Output of a DFT surrogate for real and hypothetical materials (not simulated directly).

Compound  Symmetry  Method  ωp [eV]
triclinic Mg8Cu3Ge4Pd  #1  ML-DFT-r2SCAN  3.63
orthorhombic SrAg5Ga7 intermetallic  #44  ML-DFT-r2SCAN  4.95
CrMoHg  P21/c  ML-DFT-r2SCAN  2.99
tetragonal ruthenium palladium oxide (Ru3PdO)  #140  ML-DFT-r2SCAN  4.76